Approximate values from a learned model for real and hypothetical materials (not first-principles results)

Calculations on an interstitial hydrogen atom in ZnO (P63mc) with an ML model of the study of a defect (r2SCAN, against HSE06's band edges) (remark: further charges may be stable) yield an E_form (mid-gap Fermi level, growth conditions favoring the defect) of 0.61 eV.
Calculations on a (10-14) slab of Sr2NH (R-3m) (from the bulk band edges) with ML-HSE06 yield a valence band maximum below the vacuum level of 3.29 eV.
Calculations on a (001) slab of Mg2Si2AsP3 (C2) with ML-r²SCAN yield a specific surface energy of 0.97 J/m^2.
With ML-r2SCAN+rVV10, we obtain for a dilute Si solute in Sb (R-3m) a solution energy relative to the elemental solute of 0.69 eV.